Neural-network predictions for materials that may not exist.

With ML-HSEsol, we obtain for GeMo2N4 (Aea2, #41) an estimated E_gap of 0.33 eV.
With ML-r2SCAN, we obtain for Sb2TeO2 (C2/m, #12) a shear modulus of 13.7 GPa.
Calculations on Nb on Sn's site in MgSnAs2 (I-42d) with ML-DD-RSH-CAM (remark: further charges may be stable) yield a donor level (+1/0) above Ev of 0.49 eV.
Calculations on the (10-11) Cs2ZrTe3O12 surface (R-3m, #166) with ML-r2SCAN+rVV10 yield a γ_surf of 1.22 J m-2.
With ML-r2SCAN, we obtain for the (121) surface of IrPtP4 (Pbca) a γ_surf of 1.71 J m-2.
Calculations on Co2ZrFe (Fm-3m, #225) with ML-PBEsol yield a room-temperature resistivity of 14.4 μΩ·cm.
Calculations on Ba2OTe (P4/nmm) with ML-r2SCAN and r2SCAN+rVV10 yield a high-frequency dielectric constant ε∞ of 4.86.
Calculations on Sn as a dilute alloying solute in elemental ruthenium (P63/mmc, #194) with ML-r2SCAN yield a ΔH_sol (elemental solute reference) of 0.83 eV.
Calculations on the (10-11) CsCu3GeC10 surface (P63/mmc, #194) with an ML model of the study of adsorption in HSE06+D4 (starting from r2SCAN's structures) yield a S adsorption energy (HSE06+D4) of -1.22 eV.
Calculations on BaZrSiO5 (C2/c, #15) (T = 300 K) with ML-r2SCAN yield a lattice thermal conductivity κl in the absence of isotopic disorder of 2.84 W/(m K).
With ML-r2SCAN+rVV10, we obtain for the (131) Al3OsTe2 surface (C2/m, #12) a workfunction of 4.49 eV.
With ML-r2SCAN, we obtain for Ga as a dilute alloying solute in fcc copper a ΔH_sol (elemental solute reference) of -0.45 eV.